Neural-network predictions for known or invented materials (not simulated directly).

Crystal & Functional & Remark & ρ [g/cm³] \\
\hline
amorphous Mg$_{0.2}$Ca$_{0.16}$Se$_{0.64}$ & ML-r2SCAN+rVV10 & a learned potential made the glass & 3.90 \\
amorphous Zr$_{0.51}$Ga$_{0.18}$Si$_{0.17}$Te$_{0.14}$ & ML-r2SCAN+rVV10 & a learned potential made the glass & 6.15 \\
amorphous Ge$_{0.64}$Si$_{0.15}$Se$_{0.21}$ & ML-r2SCAN+rVV10 & a learned potential made the glass & 4.68 \\
amorphous silicon indium oxynitride (In/(Si+In) = 0.12, N/(N+O) = 0.47) & ML-r2SCAN+rVV10 & a learned potential made the glass & 3.21 \\
amorphous Al$_{0.85}$Hf$_{0.1}$Ba$_{0.05}$O$_{1.52}$ & ML-r2SCAN+rVV10 & a learned potential made the glass & 4.12 \\
amorphous In$_{0.54}$Ga$_{0.26}$Mg$_{0.12}$Zn$_{0.08}$O$_{1.4}$ & ML-r2SCAN+rVV10 & a learned potential made the glass & 6.06 \\
amorphous aluminum zirconium hafnium yttrium oxynitride (Zr/(Al+Zr+Hf+Y) = 0.26, Hf/(Al+Zr+Hf+Y) = 0.22, Y/(Al+Zr+Hf+Y) = 0.05, N/(N+O) = 0.25) & ML-r2SCAN+rVV10 & a learned potential made the glass & 5.64 \\
amorphous Sb27As27Te46 & ML-r2SCAN+rVV10 & a learned potential made the glass & 5.68 \\
amorphous Co63Fe16B13P8 & ML-DFT-r2SCAN & a learned potential made the glass & 8.01 \\
amorphous Ge$_{0.07}$Si$_{0.06}$Te$_{0.53}$Se$_{0.34}$ & ML-r2SCAN+rVV10 & a learned potential made the glass & 4.94 \\
amorphous B41Sn35P24 oxide & ML-r2SCAN+rVV10 & a learned potential made the glass & 3.76 \\
amorphous Ge30As34S17Se19 & ML-r2SCAN+rVV10 & a learned potential made the glass & 4.32 \\
a-Ti29.1Mg6.4O64.5 & ML-r2SCAN+rVV10 & a learned potential made the glass & 3.83 \\
amorphous aluminum silicon oxynitride (Si/(Al+Si) = 0.44, N/(N+O) = 0.25) & ML-r2SCAN+rVV10 & a learned potential made the glass & 2.90 \\
amorphous Sn$_{0.59}$Hf$_{0.24}$Zn$_{0.17}$O$_{1.83}$ & ML-r2SCAN+rVV10 & a learned potential made the glass & 7.20 \\
amorphous silicon tantalum oxynitride (Ta/(Si+Ta) = 0.25, N/(N+O) = 0.91) & ML-r2SCAN+rVV10 & a learned potential made the glass & 4.99 \\
amorphous Si70Nb11Hf10Ga9 oxide & ML-r2SCAN+rVV10 & a learned potential made the glass & 3.18 \\
amorphous La$_{0.93}$Hf$_{0.07}$O$_{1.53}$ & ML-r2SCAN+rVV10 & a learned potential made the glass & 6.43 \\
amorphous B$_{0.47}$K$_{0.24}$Si$_{0.22}$Al$_{0.07}$O$_{1.37}$ & ML-r2SCAN+rVV10 & a learned potential made the glass & 2.11 \\
amorphous Ti$_{0.44}$Sc$_{0.39}$Hf$_{0.17}$O$_{1.8}$ & ML-r2SCAN+rVV10 & a learned potential made the glass & 4.98 \\
amorphous C72Ge28 oxide & ML-r2SCAN+rVV10 & a learned potential made the glass & 3.09 \\
amorphous Si64Nb28Ni8 oxide & ML-r2SCAN+rVV10 & a learned potential made the glass & 2.92 \\
amorphous Ba$_{0.88}$Mg$_{0.12}$O$_x$ & ML-r2SCAN+rVV10 & a learned potential made the glass & 5.38 \\
amorphous Cu46Bi29Nb25 oxide & ML-r2SCAN+rVV10 & a learned potential made the glass & 6.49 \\
amorphous Si41Zn37Sn22 oxide & ML-r2SCAN+rVV10 & a learned potential made the glass & 4.32 \\
amorphous Zr66Bi34 oxide & ML-r2SCAN+rVV10 & a learned potential made the glass & 6.64 \\
amorphous Fe$_{0.34}$Co$_{0.3}$Ni$_{0.23}$B$_{0.13}$ & ML-DFT-r2SCAN & a learned potential made the glass & 8.11 \\
amorphous Co53P22Zr15B10 & ML-DFT-r2SCAN & a learned potential made the glass & 7.30 \\
amorphous W$_{0.55}$Fe$_{0.17}$Nb$_{0.1}$Si$_{0.18}$ & ML-DFT-r2SCAN & a learned potential made the glass & 14.08 \\
amorphous Ta$_{0.81}$Y$_{0.12}$Hf$_{0.07}$O$_{2.34}$ & ML-r2SCAN+rVV10 & a learned potential made the glass & 7.53 \\
amorphous Sr$_{0.47}$Si$_{0.35}$Te$_{0.18}$O$_{1.53}$ & ML-r2SCAN+rVV10 & a learned potential made the glass & 4.17 \\
amorphous In$_{0.46}$Si$_{0.24}$Ga$_{0.22}$W$_{0.08}$O$_{1.74}$ & ML-r2SCAN+rVV10 & a learned potential made the glass & 5.46 \\